Estimates, from a fitted model

# ML-estimated linear coefficient of thermal expansion [10⁻⁶/K]; ML-estimated thermal conductivity [W/(m K)]; ML-estimated bulk modulus [gigapascals]; ML-estimated volume per atom [Å³]; ML-estimated highest optical phonon frequency [cm⁻¹]
Na3Gd3W7O26 = 11.5, 2.86, 110, 12.8, 914